Estimates, from a fitted model

# ML-estimated second-order elastic constant C33 [GPa]; ML-estimated Debye temperature θ_D [K]; ML-estimated volume per atom [Å³]
Ti0.75Zr0.25O2: 324, 620, 10.7
Mg5Ti: 84, 390, 22
CsDySe2: 76, 200, 32
Te0.1Zr0.9: 161, 240, 23
CsCd3: 34.2, 130, 32
Sr3InCuBO7: 159, 380, 13.5
Zr0.75Ti0.25B1.97: 440, 970, 9.8
Sr2Ti3O8: 240, 520, 12.4
Ti0.97Pd0.03: 165, 380, 17.4
Si0.95Ge0.05Pt2O4 (R-3): 317, 380, 11.4
Tb2Si3O9: 194, 480, 12.9
V5Ga3: 264, 420, 14.2
Y0.01Gd0.99: 70, 180, 33
Be0.92O0.08: 287, 1200, 8.1
NiSn(LaO3)2: 273, 430, 12.8
Si2Br2O3: 32.8, 240, 22